According to ML-r2SCAN+rVV10, I-42m Cu2ZnSiTe4 (001) with a P63/mmc WSe2 (0001) overlayer (remark: this method failed a lab check) has an ideal work of separation (W_sep) of 0.34 J m⁻².

At the ML-HSE06 hybrid DFT level, a Zn_i center in Zn4BeTe5 [I-4] (remark: further charges may be stable) shows a transition level ε(0/1+) measured from the VBM of 1.38 eV.

According to ML-r2SCAN+U, KNaU2I5Br5 [P-1] has an electron band mass of 19.6 m0.

At the ML-r2SCAN meta-GGA level, the RbSbS2 (010) surface [C2/c] shows a valence band maximum below the vacuum level of 4.36 eV.

At the ML-r2SCAN+rVV10 level, P4/mbm Nb3Ge2 (110) with an I4/mmm In (001) overlayer, lattice match 3 (remark: this method failed a lab check) shows an ideal work of separation (W_sep) of 2.47 J m⁻².

At the ML-r2SCAN+rVV10 level, NaHI [C2/m] shows an electron band mass of 0.46 m0.

At the ML-r2SCAN meta-GGA level, amorphous SiO2/HfO2 with an oxide layer of Ge, at 3.6×10¹⁴ cations/cm² (remark: a learned potential made the glass; this method failed a lab check; the HfO2 is largely crystalline) shows a gate threshold voltage shift of -0.060 V.

According to ML-r2SCAN+rVV10, Pnma MoO3 (100) with a P63mc AlN (11-20) overlayer (remark: this method failed a lab check) has an ideal work of separation (W_sep) of 0.79 J m⁻².

According to ML-r2SCAN meta-GGA, amorphous Co85Y15 (remark: a learned potential made the glass) has a mass density (ρ) of 7.74 g/cm³.

According to ML-r2SCAN meta-GGA, the (112) surface of MgZnS2 [P-4m2] has an adsorption energy E_ads of F at the r2SCAN level of 0.56 eV.

According to ML-r2SCAN meta-GGA, InPt2Cu [I4/mmm] has a heat of formation of -0.41 eV atom⁻¹.

According to ML-HSE06 + SOC, ZnS0.25Te0.75/In0.375Ga0.625As on InP(001) (remark: this method failed a lab check) has a hole barrier from ZnS0.25Te0.75 into In0.375Ga0.625As of -0.21 eV.

At the ML-r2SCAN with HSE06 band edges level, Ti on Sr's site in Sr6CaHf(BO3)6 [R-3] (remark: further charges may be stable) shows a transition level ε(1-/0) measured from the VBM of 5.51 eV.

According to ML-HSE06 hybrid DFT, NiTiO3 [R3m] has a high-frequency dielectric constant of 5.09.

According to ML-r2SCAN+rVV10, ordered La4Sb1.5As1.5 [C2] has a B_0 of 62 GPa.

At the ML-PBEsol+U level, PtS [P63/mmc] (remark: without LO-TO splitting) shows an ω_max(Γ) of 378 cm-1.

At the ML-DFT (PBEsol) level, K7Sr8Al7Cu21Au14 [P6/mmm] shows an electrical resistivity at 300 K of 23.0 μΩ cm.

According to ML-r2SCAN+rVV10 with HSE06 band edges, Fm-3m NaI (100)/P4/nmm SnO (001) has a hole barrier from NaI into SnO of -1.89 eV.

According to ML-r2SCAN+rVV10, Fe(110) on MoB2(01−12) (rhombohedral MoB2 structure) (remark: this method failed a lab check) has a separation work of 4.09 J m⁻².

At the ML-r2SCAN+rVV10 level, C17H15Br7O [P-1] shows an electron band mass of 5.2 m0.

According to ML-RPBE, the (111) surface of Sc4NiPd [F-43m] has a ΔE_C (RPBE) of 0.92 eV.

According to ML-r2SCAN with HSE06 band edges, a V_S center in AlS [Pnnm] (remark: further charges may be stable) has a transition level ε(1-/0) measured from the VBM of 2.18 eV.

At the ML-r2SCAN+D4 level, Tl2UO6 [C222] shows a heat of formation of -1.84 eV atom⁻¹.

According to ML-r2SCAN meta-GGA, a dilute solid solution of gallium in Sn [I41/amd] has a dissolution energy from the elemental solute of 0.26 eV.